## DyV3 (P-4m2)
ML-r2SCAN meta-GGA results
bulk modulus: 78 GPa

## Pt27Ti5 (I4/mmm)
ML-r2SCAN meta-GGA results
bulk modulus: 259 GPa